crystal & symmetry & case & method & remark & result \\
\hline
Au3TaS4 & P-43m & - & ML-r2SCAN & - & high-frequency dielectric constant ε∞ (r2SCAN) 6.41 \\
monolayer TiS3 on ZrSiTe & - & - & ML-r2SCAN+rVV10 & - & Wad (unrelaxed) 0.30 J/m² \\
MgCN2 (magnesium cyanamide) & P6_3mc & (11-20)-oriented surface, from the bulk band edges & ML-HSE06 & - & VBM depth below vacuum 6.15 eV \\
β-AlIn0.25Ga0.75O3/β-Al0.25In0.25Ga1.5O3 on β-Al2O3(−201) & - & - & an ML model of a dielectric-dependent hybrid with spin–orbit coupling & this method failed a lab check & conduction band discontinuity ΔEc (positive if higher in β-Al0.25In0.25Ga1.5O3) -0.55 eV \\
MgH4Sn4O6 & I222 & - & ML-r2SCAN & - & compression modulus 29.2 GPa \\
N-terminated diamond(001)–Ti2Ga3 interface & - & - & ML-r2SCAN with HSE06 band edges & this method failed a lab check & Schottky barrier Φn 3.38 eV \\
HfTaAs2(10-13) surface & P6_3/mmc & - & ML-r2SCAN & - & WF 4.01 eV \\
Hf4Ta3Al16Mo & C2/m & aluminum vacancy (v_Al) diffusion, path: the easiest & ML-r2SCAN on a learned potential's paths & - & E_mig 0.60 eV \\